Properties predicted by machine learning for known or invented materials (not calculations)

* amorphous Nb70Hf23Fe7 oxide: ML-r2SCAN+rVV10 (remark: a learned potential made the glass) Young's modulus 81 GPa
* amorphous Si93Zr4Mo3 oxynitride with 38% N: ML-r2SCAN+rVV10 (remark: a learned potential made the glass) Young's modulus 133 GPa
* amorphous Nb84Zr16 oxide: ML-r2SCAN+rVV10 (remark: a learned potential made the glass) Young's modulus 74 GPa
* amorphous Ag45Ge9Te46: ML-r2SCAN+rVV10 (remark: a learned potential made the glass) Young's modulus 35.4 GPa
* amorphous 81HfO2–11.9K2O–7.1B2O3 (mol%): ML-r2SCAN+rVV10 (remark: a learned potential made the glass) Young's modulus 96 GPa
* amorphous B0.55Zr0.4Si0.05O1.171N0.37: ML-r2SCAN+rVV10 (remark: a learned potential made the glass) Young's modulus 100 GPa
* amorphous Si0.52B0.48O1.509N0.168: ML-r2SCAN+rVV10 (remark: a learned potential made the glass) Young's modulus 50.9 GPa
* amorphous W68Zn32 oxide: ML-r2SCAN+rVV10 (remark: a learned potential made the glass) Young's modulus 42.4 GPa
* amorphous Si39Al36B25 oxynitride with 21% N: ML-r2SCAN+rVV10 (remark: a learned potential made the glass) Young's modulus 104 GPa
* amorphous 54.9HfO2–17Ta2O5–13.7Al2O3–14.4ZrO2 (mol%): ML-r2SCAN+rVV10 (remark: a learned potential made the glass) Young's modulus 133 GPa
* amorphous 54ZrO2–46MgO (mol%): ML-r2SCAN+rVV10 (remark: a learned potential made the glass) Young's modulus 135 GPa
* amorphous Si0.66Al0.21B0.13O0.515N0.877: ML-r2SCAN+rVV10 (remark: a learned potential made the glass) Young's modulus 182 GPa
* amorphous Ge29Ga19S52: ML-r2SCAN+rVV10 (remark: a learned potential made the glass) Young's modulus 41.5 GPa
* amorphous Si0.55La0.3Zr0.15O0.812N0.692: ML-r2SCAN+rVV10 (remark: a learned potential made the glass) Young's modulus 112 GPa
* amorphous Si53Fe27C20 (2.272 g/cm3): ML-r2SCAN+rVV10 (remark: a learned potential made the glass) Young's modulus 162 GPa
* amorphous C42Si35Pt18N5 (2.765 g/cm3): ML-r2SCAN+rVV10 (remark: a learned potential made the glass) Young's modulus 226 GPa
* amorphous Ga30S53Te17: ML-r2SCAN+rVV10 (remark: a learned potential made the glass) Young's modulus 30.2 GPa
* amorphous Se24P76: ML-r2SCAN+rVV10 (remark: a learned potential made the glass) Young's modulus 20.2 GPa
* amorphous 85ZrO2–11.4MgO–3.6Bi2O3 (mol%): ML-r2SCAN+rVV10 (remark: a learned potential made the glass) Young's modulus 131 GPa
* amorphous 59.3SiO2–16.3Ga2O3–24.4ZnO (mol%): ML-r2SCAN+rVV10 (remark: a learned potential made the glass) Young's modulus 72 GPa
* amorphous Ga24Sn14Ge9Te53: ML-r2SCAN+rVV10 (remark: a learned potential made the glass) Young's modulus 29.4 GPa
* amorphous Ge25Te36S39: ML-r2SCAN+rVV10 (remark: a learned potential made the glass) Young's modulus 18.0 GPa
* amorphous As5Se79Te16: ML-r2SCAN+rVV10 (remark: a learned potential made the glass) Young's modulus 13.4 GPa
* amorphous 58.2HfO2–36PbO–5.8Al2O3 (mol%): ML-r2SCAN+rVV10 (remark: a learned potential made the glass) Young's modulus 79 GPa